Formula & Space group & Theory & Elastic modulus c$_{11}$ [GPa] \\
\hline
MgSiO$_3$ & R$\bar{3}$ & ML-r2SCAN meta-GGA & 467 \\
C$_{14}$H$_{42}$CdI$_4$O$_{16}$ & C2 & ML-r2SCAN+rVV10 & 24 \\
Pd$_{10}$Ga$_3$Zn$_2$VY$_5$ & Cmcm & ML-r2SCAN meta-GGA & 166 \\
Zr2Cu2Be15 & R-3m & ML-r2SCAN meta-GGA & 321 \\
Ba$_4$Sr$_2$Si$_6$Ni$_{12}$Ge$_3$P$_3$ & P1 & ML-r2SCAN meta-GGA & 150 \\
ZnRu$_2$P & Pmmn & ML-r2SCAN meta-GGA & 351 \\
LaCo2SiC & Cmcm & ML-r2SCAN meta-GGA & 247 \\
Ca2Rh2PbSn3 & Cm & ML-r2SCAN meta-GGA & 116 \\
ZnCoS$_2$O$_8$ & C2/m & ML-r2SCAN+U & 142 \\
WIr2B2 & P4332 & ML-r2SCAN meta-GGA & 452 \\
InCu$_2$MnN & P4/mmm & ML-r2SCAN meta-GGA & 232 \\
Sc5ZrIr6 & Immm & ML-r2SCAN meta-GGA & 267 \\